Estimates for ideal, clean interfaces

We ran ML-predicted r²SCAN+rVV10 on cubic LaPt2(111) on trigonal Sc2C(0001) and found that its work of separation is 2.62 J/m2.